Estimated by a model fitted to DFT

At the ML-predicted r2SCAN+rVV10 level, rhombohedral Y2C(0001) grown on cubic GaSb(110) (remark: this method failed a lab check: work of separation) shows an interface separation energy of 2.07 J/m^2.

According to ML-predicted r2SCAN+rVV10, tetragonal Hf5Te4(110) grown on tetragonal Cs2HgO2(110) (remark: this method failed a lab check: work of separation) has an interface separation energy of 1.2 J/m^2.

According to ML-predicted r2SCAN+rVV10, hexagonal Be(0001) grown on tetragonal SnO2(100) (remark: this method failed a lab check: work of separation) has an interface separation energy of 2.83 J/m^2.

At the ML-predicted r2SCAN+rVV10 level, hexagonal NbN(10-10) grown on cubic TmAu(100) shows an interface separation energy of 3.14 J/m^2.

According to ML-predicted r2SCAN+rVV10, cubic K2PtCl6(110) grown on tetragonal BaTiO3(110) has an interface separation energy of 0.38 J/m^2.

At the ML-predicted r2SCAN+rVV10 level, the rutile-structured SnO2(100)/Ga(010) interface (remark: this method failed a lab check: a work of adhesion's change between two substrates) shows a work of interfacial separation per unit area of 1.69 J/m^2.

According to ML-predicted r2SCAN+rVV10, tetragonal FePt(100) grown on perovskite Ti3AlC(100) has an interface separation energy of 4.25 J/m^2.

At the ML-predicted r2SCAN+rVV10 level, 4H SiC(10-10) grown on rock-salt NaI(100) shows an interface separation energy of 0.46 J/m^2.